Estimated by a model fitted to DFT

| crystal | theory | work of separation per unit area [J m-2] |
|---|---|---|
| I41/amd MoB(001) on P42/mnm Ti2N(110) | surrogate r²SCAN+rVV10 | 4.47 |